Approximate values from a learned model for possibly hypothetical materials (not first-principles results).

Compound, Symmetry, Method, Workfunction [eV]
Sr2GaAg2Ge2Pt3(130) surface, "Ima2, orthorhombic", ML-r2SCAN meta-GGA, 3.63